Learned estimates of DFT results (not simulated directly)

We ran ML-r²SCAN+rVV10 with HSE06 band edges on the PtTe₂–ML h-BN interface (remark: this method failed a lab check) and found that its electron barrier is 3.18 eV. When the TaC (100)–ML PdSe₂ interface is calculated with ML-r²SCAN+rVV10 with HSE06 band edges (remark: this method failed a lab check), the electron barrier is 0.77 eV. When the Nb₂CS₂–ML PtS₂ interface is calculated with ML-r²SCAN+rVV10 with HSE06 band edges (remark: this method failed a lab check), the electron barrier is 1.42 eV. When monolayer SnS on Cu3Au(111) is calculated with ML-r²SCAN+rVV10 with HSE06 band edges (remark: this method failed a lab check), the electron barrier is 1.00 eV. When the TiC (100)–ML α-In₂Se₃ (tetrahedral In down) interface is calculated with ML-r²SCAN+rVV10 with HSE06 band edges (remark: this method failed a lab check), the electron barrier is 0.55 eV. When the In (101)–ML InSe interface is calculated with ML-r²SCAN+rVV10 with HSE06 band edges (remark: this method failed a lab check), the electron barrier is 0.11 eV. We ran ML-r²SCAN+rVV10 with HSE06 band edges on the As (0001)–ML α-In₂Se₃ (tetrahedral In down) interface (remark: this method failed a lab check) and found that its electron barrier is 0.57 eV. We ran ML-r²SCAN+rVV10 with HSE06 band edges on monolayer MoSi2N4 on PtTe (remark: this method failed a lab check) and found that its electron barrier is 1.08 eV. We ran ML-r²SCAN+rVV10 with HSE06 band edges on the Rh (111)–ML phosphorene interface (remark: this method failed a lab check) and found that its electron barrier is 0.48 eV. When the Sn (100)–ML Bi₂Te₃ interface is calculated with ML-r²SCAN+rVV10 with HSE06 band edges (remark: this method failed a lab check), the electron barrier is -0.65 eV. We ran ML-r²SCAN+rVV10 with HSE06 band edges on the ZrC (100)–ML PdS₂ interface (remark: this method failed a lab check) and found that its electron barrier is 0.53 eV. We ran ML-r²SCAN+rVV10 with HSE06 band edges on monolayer GeS on Y(10-10) (remark: this method failed a lab check) and found that its electron barrier is 1.13 eV. When the CoSi₂ (110)–ML WSe₂ interface is calculated with ML-r²SCAN+rVV10 with HSE06 band edges (remark: this method failed a lab check), the electron barrier is 0.86 eV. We ran ML-r²SCAN+rVV10 with HSE06 band edges on the Ir (111)–ML MoSe₂ interface (remark: this method failed a lab check) and found that its electron barrier is 0.90 eV. When the RhTe₂–ML ZrSe₂ interface is calculated with ML-r²SCAN+rVV10 with HSE06 band edges (remark: this method failed a lab check), the electron barrier is 0.27 eV. When the Au (110)–ML α-In₂Se₃ (octahedral In down) interface is calculated with ML-r²SCAN+rVV10 with HSE06 band edges (remark: this method failed a lab check), the electron barrier is -0.49 eV. When monolayer BiOBr on Zr(0001) is calculated with ML-r²SCAN+rVV10 with HSE06 band edges (remark: this method failed a lab check), the electron barrier is -0.57 eV. When the Zn (0001)–ML SnS interface is calculated with ML-r²SCAN+rVV10 with HSE06 band edges (remark: this method failed a lab check), the electron barrier is 0.89 eV. We ran ML-r²SCAN+rVV10 with HSE06 band edges on the Tl (10-10)–ML HfSe₂ interface (remark: this method failed a lab check) and found that its electron barrier is 0.18 eV. We ran ML-r²SCAN+rVV10 with HSE06 band edges on the In (001)–ML SnS₂ interface (remark: this method failed a lab check) and found that its electron barrier is 0.20 eV. We ran ML-r²SCAN+rVV10 with HSE06 band edges on the RhTe₂–ML GeS interface (remark: this method failed a lab check) and found that its electron barrier is 1.71 eV. When the PdBi₂–ML GeSe interface is calculated with ML-r²SCAN+rVV10 with HSE06 band edges (remark: this method failed a lab check), the electron barrier is 0.73 eV. We ran ML-r²SCAN+rVV10 with HSE06 band edges on the Sb (01-12)–ML phosphorene interface (remark: this method failed a lab check) and found that its electron barrier is 0.50 eV. We ran ML-r²SCAN+rVV10 with HSE06 band edges on the Co (10-10)–ML α-In₂Se₃ (octahedral In down) interface (remark: this method failed a lab check) and found that its electron barrier is -0.16 eV. When the Y (0001)–ML PtSe₂ interface is calculated with ML-r²SCAN+rVV10 with HSE06 band edges (remark: this method failed a lab check), the electron barrier is 1.22 eV. When monolayer SnSe2 on Ti(10-11) is calculated with ML-r²SCAN+rVV10 with HSE06 band edges (remark: this method failed a lab check), the electron barrier is 0.39 eV. We ran ML-r²SCAN+rVV10 with HSE06 band edges on monolayer MoSSe (Se side down) on Tl(10-10) (remark: this method failed a lab check) and found that its electron barrier is 0.49 eV. When the Td-MoTe₂–ML α-In₂Se₃ (octahedral In down) interface is calculated with ML-r²SCAN+rVV10 with HSE06 band edges (remark: this method failed a lab check), the electron barrier is -0.18 eV. When the Ta₂Se–ML MoSSe (Se side down) interface is calculated with ML-r²SCAN+rVV10 with HSE06 band edges (remark: this method failed a lab check), the electron barrier is 0.41 eV. When the Td-WTe₂–ML ZrNCl interface is calculated with ML-r²SCAN+rVV10 with HSE06 band edges (remark: this method failed a lab check), the electron barrier is 0.21 eV. We ran ML-r²SCAN+rVV10 with HSE06 band edges on monolayer MoSe2 on Mg(0001) (remark: this method failed a lab check) and found that its electron barrier is 0.54 eV. When the Rh (111)–ML SnSe₂ interface is calculated with ML-r²SCAN+rVV10 with HSE06 band edges (remark: this method failed a lab check), the electron barrier is 0.12 eV.